formula & space group & case & functional & heat-capacity-weighted anharmonic phonon linewidth as a percentage of frequency \\
\hline
Mg6BeZnTe8 & C2 & at 300 K & ML-r²SCAN+rVV10 & 0.8 \\
ZnMnBiO$_{6}$ & P4$_{2}$nm & absolute temperature 300 K & ML-r²SCAN+U & 2.5 \\
GaBP$_{2}$ & I$\bar{4}$2d & absolute temperature 300 K & ML-r²SCAN+rVV10 & 0.3 \\
La$_{2}$YAlTe$_{6}$ & P2$_{1}$/m & absolute temperature 300 K & ML-r²SCAN+rVV10 & 1.9 \\
K$_{2}$CaHo$_{2}$ZnF$_{12}$ & R$\bar{3}$m & absolute temperature 300 K & ML-DFT-r2SCAN & 6.2 \\
AgMn$_{2}$InSe$_{4}$ & I$\bar{4}$2m & absolute temperature 300 K & ML-r²SCAN+rVV10 & 3.2 \\
ReAsCl4 & I4 & at 300 K & ML-r²SCAN+rVV10 & 3.5 \\
Be$_{3}$Zn$_{4}$Cd$_{2}$S$_{9}$ & P2 & absolute temperature 300 K & ML-r²SCAN+rVV10 & 1.2 \\
ZnGa4HgP4Se2 & P-1 & at 300 K & ML-DFT-r2SCAN & 1.3 \\
CaGaF$_{5}$ & C2/c & absolute temperature 300 K & ML-DFT-r2SCAN & 5.7 \\
BaMgAsF & P4/nmm & absolute temperature 300 K & ML-DFT-r2SCAN & 1.5 \\
TbWN3 & Iba2 & at 300 K & ML-DFT-r2SCAN & 1.6 \\
TiIrZnAl & F$\bar{4}$3m & absolute temperature 300 K & ML-DFT-r2SCAN & 1.8 \\
La$_{12}$Pr$_{8}$Si$_{10}$S$_{15}$O$_{35}$ & I4$_{1}$/amd & absolute temperature 300 K & ML-DFT-r2SCAN & 2.3 \\
CsNaSi$_{2}$O$_{5}$ & P1 & absolute temperature 300 K & ML-DFT-r2SCAN & 3.8 \\
Ba2Ca3O5 & P-3m1 & at 300 K & ML-DFT-r2SCAN & 5.1 \\
SnInAlS4 & Cmcm & at 300 K & ML-DFT-r2SCAN & 5.1 \\
Cs$_{4}$SnF$_{3}$ & I$\bar{4}$3m & absolute temperature 300 K & ML-DFT-r2SCAN & 7.9 \\
RhBS$_{3}$ & R$\bar{3}$c & absolute temperature 300 K & ML-DFT-r2SCAN & 0.3 \\
ordered Ga$_{0.5}$Al$_{0.5}$Se & I4/mcm & absolute temperature 300 K & ML-r²SCAN+rVV10 & 3.9 \\
Sc$_{2}$BiCO$_{6}$ & P$\bar{1}$ & absolute temperature 300 K & ML-r²SCAN+U & 3.3 \\
K$_{2}$Mn$_{3}$Se$_{4}$ & Ibam & absolute temperature 300 K & ML-r²SCAN+rVV10 & 2.8 \\
RbEu(SO$_{4}$)$_{2}$ & C2/c & absolute temperature 300 K & ML-DFT-r2SCAN & 3.3 \\
Al$_{2}$Te$_{2}$S & Imm2 & absolute temperature 300 K & ML-r²SCAN+rVV10 & 1.0 \\